# Approximate values from a learned model (not simulated directly)

ML-r2SCAN run on Ni2Si on ZnO(10-10) finished: interfacial energy per unit area (γ_int) = 1.23 J/m²
ML-r2SCAN run on Er3Si5 deposited on zinc telluride (110) finished: interfacial energy per unit area (γ_int) = -0.03 J/m²
ML-r2SCAN run on FeNi3 on Cd2SeTe(001) finished: interfacial energy per unit area (γ_int) = 1.59 J/m²
ML-r2SCAN run on Y3Si5 on CdZnTe2(110) finished: interfacial energy per unit area (γ_int) = -0.05 J/m²
ML-r2SCAN run on dizirconium silicide deposited on In2AsP(110) finished: interfacial energy per unit area (γ_int) = 0.07 J/m²
ML-r2SCAN run on tantalum deposited on AlGaN2(0001) finished: interfacial energy per unit area (γ_int) = -0.40 J/m²
ML-r2SCAN run on Y3Ge5 deposited on AlGaN2(10-10) finished: interfacial energy per unit area (γ_int) = 0.60 J/m²
ML-r2SCAN run on TiPt3 on diamond(001) finished: interfacial energy per unit area (γ_int) = 4.27 J/m²